## CLi₂N₂ (I4/mmm), point defect Dy_Li
ML-r2SCAN with HSE06 band edges results
remark: further charges may be stable; 4f levels left out
donor level (+/0) above Ev: 3.26 eV

## barium zinc oxide Ba₂ZnO₃ (Pnma), point defect Va_O
ML-DD-RSH-CAM results
remark: further charges may be stable
donor level (+/0) above Ev: 3.85 eV

## CdMgP₄Si₂ (I4̄), point defect Tm_Cd
ML-r2SCAN with HSE06 band edges results
remark: further charges may be stable; 4f levels left out
donor level (+/0) above Ev: 2.04 eV

## strontium germanide Sr₂Ge (Pnma), point defect Srᵢ
ML-DFT-HSE06 results
remark: further charges may be stable
donor level (+/0) above Ev: 0.77 eV

## ordered Ga₀.₅Al₀.₅As (R3m), point defect Dy_Al
ML-DD-RSH-CAM results
remark: further charges may be stable; 4f levels left out
donor level (+/0) above Ev: 0.01 eV

## lithium tantalum oxide Li₇TaO₆ (R3), point defect In_O
ML-DFT-HSE06 results
remark: further charges may be stable
donor level (+/0) above Ev: 3.96 eV

## ordered Hf₀.₇₅Zr₀.₂₅S₂ (R3̄m), point defect Zrᵢ
ML-DFT-HSE06 results
remark: further charges may be stable
donor level (+/0) above Ev: 1.63 eV

## In7BAs8 (F-43m), As on B's site
ML-DFT-HSE06 results
remark: further charges may be stable
donor level (+/0) above Ev: 0.33 eV

## titanium niobium oxide TiNb₃O₆ (R3̄), point defect Cl_O
ML-r2SCAN with HSE06 band edges results
remark: further charges may be stable
donor level (+/0) above Ev: 1.07 eV

## MgZnAs4 (F222), interstitial As
ML-DFT-HSE06 results
remark: further charges may be stable
donor level (+/0) above Ev: 0.87 eV

## yttrium gallium nitride YGa₃N₄ (Cmc2₁), point defect Va_N
ML-DFT-HSE06 results
remark: further charges may be stable
donor level (+/0) above Ev: 2.51 eV

## Ag₂HgSSnTe₃ (Cm), point defect La_Hg
ML-DD-RSH-CAM results
remark: further charges may be stable
donor level (+/0) above Ev: 0.63 eV

## zinc tungsten nitride ZnWN₂ (P6₃/mmc), point defect Re_W
ML-r2SCAN with HSE06 band edges results
remark: further charges may be stable
donor level (+/0) above Ev: 0.94 eV

## Ba₃Cl₂Lu₂O₅ (I4/mmm), point defect Oᵢ
ML-r2SCAN with HSE06 band edges results
remark: further charges may be stable
donor level (+/0) above Ev: 0.47 eV

## Cd2Sn2As3P (C2), As vacancy
ML-r2SCAN+rVV10 with HSE06 band edges results
remark: further charges may be stable
donor level (+/0) above Ev: 0.41 eV

## HgCdO2 (R-3m), interstitial Li
ML-DD-RSH-CAM results
remark: further charges may be stable
donor level (+/0) above Ev: 2.68 eV